Surrogate-model predictions

With ML-estimated r²SCAN+rVV10, we obtain for Zr(0001) bonded to B-terminated ReB2(0001) (remark: this method has passed no lab check, and failed one on pairs that react) a separation work of 4.89 J m-2.